At the ML-r2SCAN with HSE06 band edges level, Se on Zn's site in ZnAl2Se4 (space group I-4) (remark: further charges may be stable) shows a transition level ε(0/-1) measured from the VBM of 2.06 eV.
At the ML model of the study of a defect (r2SCAN+rVV10, against HSE06's band edges) level, interstitial Co in BeTe (space group P63mc) (remark: further charges may be stable) shows an energy of formation of the defect with the Fermi energy at the gap centre, in the growth limit that favours it of 2.75 eV.
According to ML-r2SCAN, orthorhombic N<sub>2</sub>O<sub>3</sub>Y<sub>4</sub> (space group Cmcm, No. 63) has an effective mass of holes of 1.19 m_e.
At the ML-HSE06 level, amorphous Ge30Ga5S51Se14 (remark: a learned potential made the glass) shows a predicted band gap excluding tail states of 2.68 eV.